Learned estimates of DFT results for real and hypothetical materials (not first-principles results).

With ML-r2SCAN+rVV10, we obtain for monoclinic manganese titanium vanadium sulfide (MnTiVS4) in Cm a −Re(ε)/Im(ε) at a wavelength of 633 nm of 0.0. With ML-r2SCAN meta-GGA, we obtain for orthorhombic intermetallic SrSn5 in Cmmm a −Re(ε)/Im(ε) at a wavelength of 633 nm of 1.0. Calculations on cubic scandium lead nitride (Sc3PbN) in Pm-3m with ML-r2SCAN+rVV10 yield a −Re(ε)/Im(ε) at a wavelength of 633 nm of 0.1. Calculations on rhombohedral intermetallic Y3MgAg4 in R-3m with ML-r2SCAN meta-GGA yield a −Re(ε)/Im(ε) at a wavelength of 633 nm of 0.7.